Machine-learning estimates, not calculations

c-Si, Se on Si's site next to interstitial Fe / ML-predicted HSE06 / binding energy for Se_Si(+1) + Fe_i(+1) → Se_Si–Fe_i(+2): 0.16 eV
zinc-blende ZnS, complex of Hf substituting for Zn and a Na atom at an interstitial site / ML-estimated HSE06 / binding energy at E_F = the conduction band's bottom: 0.26 eV
ferroelectric orthorhombic HfO2, W_Hf-K_i pair / estimated HSE06 / binding energy (positive if they attract) (Fermi level at the conduction band's bottom): 1.03 eV
HfZrO4 (Pc), complex of Ag at a site normally held by Hf and Ta substituting for Hf at nearest-neighbour separation, an ordered alloy / ML-estimated HSE06 / fixed-charge binding energy for Ag_Hf(-3) + Ta_Hf(+1) → Ag_Hf–Ta_Hf(-2): 0.65 eV
zinc-blende GaAs, nearest-neighbor pair of an extra, interstitial lithium atom and germanium substituting for gallium / surrogate HSE06 / association energy for Ge_Ga(+1) + Li_i(+1) → Ge_Ga–Li_i(+2): -0.36 eV
monoclinic ZrO2 (P21/c), one Sr atom in place of a host Zr atom next to one Mn atom in an interstitial position / surrogate HSE06 / binding energy (positive if they attract) (Sr_Zr(-2) + Mn_i(0) → Sr_Zr–Mn_i(-2)): 0.3 eV
sapphire (Al2O3), nearest-neighbor pair of an Al vacancy and Li substituting for Al / estimated HSE06 / binding energy (positive if they attract) (between neutral defects): 1.45 eV
wurtzite GaN, C at an interstitial site immediately neighbouring Mn at a site normally held by Ga / ML-HSE06 / binding energy associated with Mn_Ga(-1) + C_i(+1) → Mn_Ga–C_i(0): 1.58 eV
SiGe, ordered as zinc blende (the real alloy is random), complex of the silicon vacancy and a Li_i interstitial / ML-predicted HSE06 / neutral binding energy: 1.53 eV
tetragonal GeO2, Zr on Ge's site next to a vacancy of Ge / estimated HSE06 / binding energy (positive if they attract) (Zr_Ge(0) + v_Ge(0) → Zr_Ge–v_Ge(0)): 0.68 eV
rock-salt MgO, nearest-neighbour configuration of an extra C atom between lattice sites and the Cl_i defect / ML-HSE06 / complex binding energy with E_F at mid-gap: 1.36 eV
2H-AlN, first-neighbour pair formed by one Hf atom in place of a host Al atom and one K atom in an interstitial position / ML-predicted HSE06 / binding energy of the pair in charge state 0: 1.26 eV